Calculated results with some random noise added

{"compound": "4H-SiC", "system": "nearest-neighbor pair of a Sc_Si substitution and substitutional O on the C sublattice", "method": "approximate HSE06", "binding energy (positive if they attract) (O_C(+1) + Sc_Si(-1) → O_C–Sc_Si(0)) [eV]": 2.22}
{"compound": "β-Ga2O3", "system": "complex of Ca on the Ga site and Zn substituting for Ga", "method": "approximate HSE06", "binding energy for all-neutral constituents [eV]": 0.35}
{"compound": "silicon", "system": "C-on-Si substitution directly beside a single N atom replacing Si", "method": "approximate HSE06", "fixed-charge binding energy (q = -1) [eV]": 0.9}
{"compound": "monoclinic ZrO2", "system": "Si_Zr-H_i pair", "method": "approximate HSE06", "reaction energy gain for Si_Zr(0) + H_i(+1) → Si_Zr–H_i(+1) [eV]": 0.61}